ML estimates for known or invented materials (not first-principles results):

interface between a-Hf₀.₈Er₀.₂O₁.₉ and GaN
functional: ML-r2SCAN with hybrid band edges
remark: a learned potential made the glass; this method failed a lab check; 4f levels left out
electron barrier from GaN into Hf₀.₈Er₀.₂O₁.₉: 1.83 eV